# Surrogate-model predictions for materials that may not exist

Br$_9$K$_2$Re$_3$ (P$\bar{1}$)
functional: ML-DD-r2SCANH with spin-orbit coupling
E$_g$^dir − E$_g$ (DD-r2SCANH): 0.017 eV

CuF$_4$Ga (Cmc2$_1$)
functional: ML-DD-r2SCANH with spin-orbit coupling
E$_g$^dir − E$_g$ (DD-r2SCANH): 0.040 eV

Br$_6$CdInK (P$\bar{3}$1c)
functional: ML-DD-r2SCANH with spin-orbit coupling
E$_g$^dir − E$_g$ (DD-r2SCANH): 0.015 eV

MnO$_{12}$Sn$_4$Zn$_2$ (P1)
functional: ML-DD-r2SCANH with spin-orbit coupling
E$_g$^dir − E$_g$ (DD-r2SCANH): 0.047 eV

B$_2$FHHf$_2$MgO$_8$ (Cm)
functional: ML-DD-r2SCANH with spin-orbit coupling
E$_g$^dir − E$_g$ (DD-r2SCANH): 0.060 eV

Tl3AsS3 (R3m)
functional: ML-DD-r2SCANH with spin-orbit coupling
E$_g$^dir − E$_g$ (DD-r2SCANH): 0.031 eV

Ta3Co3GaSiAs (C222)
functional: ML-DD-r2SCANH with spin-orbit coupling
E$_g$^dir − E$_g$ (DD-r2SCANH): 0.045 eV

Mo$_2$O$_{23}$S$_2$Sb$_6$Sr$_2$ (Cm)
functional: ML-DD-r2SCANH with spin-orbit coupling
E$_g$^dir − E$_g$ (DD-r2SCANH): 0.060 eV

InLu$_3$N$_4$ (P$\bar{4}$3m)
functional: ML-DD-r2SCANH with spin-orbit coupling
E$_g$^dir − E$_g$ (DD-r2SCANH): 0.011 eV

F$_9$Nb$_3$Rb$_2$ (C2/m)
functional: ML-DD-r2SCANH with spin-orbit coupling
E$_g$^dir − E$_g$ (DD-r2SCANH): 0.002 eV

LiCa3LaMg3SeS7 (Pm)
functional: ML-DD-r2SCANH with spin-orbit coupling
E$_g$^dir − E$_g$ (DD-r2SCANH): 0.003 eV

BaGaLaO$_6$Ti (P2$_1$/m)
functional: ML-DD-r2SCANH with spin-orbit coupling
E$_g$^dir − E$_g$ (DD-r2SCANH): 0.017 eV

BaO$_{11}$SrTe$_3$ (P2$_1$/c)
functional: ML-DD-r2SCANH with spin-orbit coupling
E$_g$^dir − E$_g$ (DD-r2SCANH): 0.010 eV

Ca(AsF6)(BF4) (Pnma)
functional: ML-DD-r2SCANH with spin-orbit coupling
E$_g$^dir − E$_g$ (DD-r2SCANH): 0.000 eV

Cs$_6$Hg$_3$Se$_4$TeZn (C2/c)
functional: ML-DD-r2SCANH with spin-orbit coupling
E$_g$^dir − E$_g$ (DD-r2SCANH): 0.050 eV

Ba$_6$NP$_3$ (R$\bar{3}$c)
functional: ML-DD-r2SCANH with spin-orbit coupling
E$_g$^dir − E$_g$ (DD-r2SCANH): 0.024 eV

Ag$_2$As$_3$I$_{12}$Zn$_2$ (P$\bar{1}$)
functional: ML-DD-r2SCANH with spin-orbit coupling
E$_g$^dir − E$_g$ (DD-r2SCANH): 0.067 eV

Ca$_2$PoS (P4/nmm)
functional: ML-DD-r2SCANH with spin-orbit coupling
E$_g$^dir − E$_g$ (DD-r2SCANH): 0.043 eV

As$_4$P$_4$Sn$_4$Sr (P1)
functional: ML-DD-r2SCANH with spin-orbit coupling
E$_g$^dir − E$_g$ (DD-r2SCANH): 0.228 eV

BaO$_8$RaW$_2$ (I$\bar{4}$)
functional: ML-DD-r2SCANH with spin-orbit coupling
E$_g$^dir − E$_g$ (DD-r2SCANH): 0.034 eV

In$_2$N$_4$SnTi (Pmn2$_1$)
functional: ML-DD-r2SCANH with spin-orbit coupling
E$_g$^dir − E$_g$ (DD-r2SCANH): 0.289 eV

Ag$_2$Br$_4$Pd (Cmce)
functional: ML-DD-r2SCANH with spin-orbit coupling
E$_g$^dir − E$_g$ (DD-r2SCANH): 0.156 eV

Al$_6$Li$_4$NbO$_{16}$Ta (P$\bar{1}$)
functional: ML-DD-r2SCANH with spin-orbit coupling
E$_g$^dir − E$_g$ (DD-r2SCANH): 0.051 eV

AlNd3Rb4O8 (P-1, triclinic)
functional: ML-DD-r2SCANH
remark: 4f levels left out
E$_g$^dir − E$_g$ (DD-r2SCANH): 0.030 eV

Nd3WO9Fe (P63, hexagonal)
functional: ML-DD-r2SCANH
remark: 4f levels left out
E$_g$^dir − E$_g$ (DD-r2SCANH): 0.024 eV

Ge$_2$K$_3$Nb$_3$O$_{15}$Sn (P312)
functional: ML-DD-r2SCANH with spin-orbit coupling
E$_g$^dir − E$_g$ (DD-r2SCANH): 0.057 eV

Ag$_7$CsS$_4$ (P4/n)
functional: ML-DD-r2SCANH with spin-orbit coupling
E$_g$^dir − E$_g$ (DD-r2SCANH): 0.011 eV

AlAs$_2$Na$_3$ (Immm)
functional: ML-DD-r2SCANH with spin-orbit coupling
E$_g$^dir − E$_g$ (DD-r2SCANH): 0.029 eV

BaMgSe$_4$Sn (I$\bar{4}$)
functional: ML-DD-r2SCANH with spin-orbit coupling
E$_g$^dir − E$_g$ (DD-r2SCANH): 0.025 eV

clinopyroxene Ge$_2$InNaO$_6$
functional: ML-DD-r2SCANH with spin-orbit coupling
E$_g$^dir − E$_g$ (DD-r2SCANH): 0.055 eV

Mg$_3$O$_4$Zn (R3m)
functional: ML-DD-r2SCANH with spin-orbit coupling
E$_g$^dir − E$_g$ (DD-r2SCANH): 0.000 eV

In3AlP4 (I-42m)
functional: ML-DD-r2SCANH with spin-orbit coupling
E$_g$^dir − E$_g$ (DD-r2SCANH): 0.000 eV